Y₂Zn₃Au intermetallic [Fmmm] / ML-r2SCAN / predicted band gap: 0.00 eV
yttrium tungsten nitride Y₅W₃N₁₁ [C2/c] / ML-r2SCAN / predicted band gap: 2.21 eV
Mg₂₀Te₂S₃O₁₅ [P-1] / ML-TASK / predicted band gap: 3.50 eV
Dy2MgCd2Te3Se3 [Pmm2] / ML-r2SCAN (remark: 4f levels left out) / predicted band gap: 1.47 eV
LaTlFe₈Sb₂O₁₂ [C2] / ML-r2SCAN / predicted band gap: 0.79 eV
MgSi₃Ge₂P₆ [P-1] / ML-r2SCAN / predicted band gap: 0.79 eV
yttrium platinum telluride Y₄Pt₃Te [P-1] / ML-r2SCAN+rVV10 / predicted band gap: 0.00 eV
ordered CdTe₀.₇₅Se₀.₂₅ [R-3m] / ML-r2SCAN / predicted band gap: 0.00 eV
AlGaBPd8 [P-31m] / ML-r2SCAN / predicted band gap: 0.00 eV
LuHfBiPdSe₆ [P4/n] / ML-r2SCAN+rVV10 / predicted band gap: 0.56 eV
BeLa₂GeN₄ [Pc] / ML-r2SCAN / predicted band gap: 2.43 eV
Pu14Zr2I5Br35 [P21/m] / ML-r2SCAN+U / predicted band gap: 0.30 eV